A fitted model's guesses for known or invented materials (not first-principles results):

ML-r²SCAN+rVV10 gives amorphous Hf64Si24Ir12 oxide (remark: a learned potential made the glass) a Young's modulus of 115 GPa.

ML-r²SCAN+rVV10 predicts that amorphous Si8C72H20 (at.%, mass density 2.236 g cm⁻³) (remark: a learned potential made the glass) has a Young's modulus of 205 GPa.